Learned estimates of DFT results for materials that may not exist:

CaAgSeCl (No. 166) by ML-r2SCAN+rVV10 → estimated electronic band gap 2.0 eV